Within ML-r2SCAN+rVV10 with HSE06 band edges, Ta (110) in contact with Ti-terminated CaTiO3 (010) (orthorhombic perovskite structure) is found to have an n-type SBH of 0.28 eV.

Within ML-r2SCAN+rVV10, SCaAs4 in Pm (remark: without LO-TO splitting) is found to have a top zone-centre optical mode of 341 cm-1.

Within ML-DFT-r2SCAN, rubidium perrhenate in Pnma (remark: without LO-TO splitting) is found to have a top zone-centre optical mode of 1001 cm-1.

Sr4AgAuO6 in Cmcm was studied in ML-DFT-r2SCAN, where its ε_∞ equals 4.68.

amorphous silicon-arsenic-selenium (23 at.% Si, 16 at.% As and 61 at.% Se) was studied in ML-r2SCAN+D3 (remark: a learned potential made the glass), where its estimated band gap (tail states excluded) equals 2.14 eV.

Co4Al2O9 in P-3c1 was studied in ML-DFT-r2SCAN (remark: without LO-TO splitting), where its top zone-centre optical mode equals 756 cm-1.

(Sc,B)O_x-inserted amorphous SiO2/HfO2 (inserted cations: 75% Sc, 25% B) was studied in ML-DFT-r2SCAN (remark: a learned potential made the glass; this method failed a lab check; the HfO2 is largely crystalline), where its Vth change equals -0.127 V.

Within ML-DFT-r2SCAN, Ge3AsP2 in C2/m is found to have an ε_∞ of 11.4.